compound; space group; theory; result
AlFeSc₂O₆; No. 160; ML-r2SCAN; electronic permittivity 4.65
sodium metasilicate; No. 36; ML-HSE06; electronic permittivity 2.31
Ca4Sn3TiO12; Pm; ML-r2SCAN; electronic permittivity by r2SCAN 4.17
MgSb2O6; P42/mnm; ML-r2SCAN+U and HSE06; electronic permittivity 3.69
potassium germyl; No. 11; ML-r2SCAN; electronic permittivity by r2SCAN 3.43
SnNdKS₄; No. 4; ML-r2SCAN and r2SCAN+rVV10; electronic permittivity 4.71
V₃Na₂Br₈; No. 166; ML-HSE06; electronic permittivity 3.15
Ba8SbAuSe6S4; Pm; ML-r2SCAN; electronic permittivity by r2SCAN 5.70
Ti₃Cs₂O₇; No. 11; ML-HSE06, on the structure from r2SCANh; electronic permittivity in HSE06 3.64
V₄Sr₅Ba₅O₂₀; No. 163; ML-r2SCAN and HSE06; electronic permittivity 3.47
TiAgF₅; No. 15; ML-HSE06; electronic permittivity 2.57
orthorhombic thallium bromide; -; ML-HSE06; electronic permittivity 5.27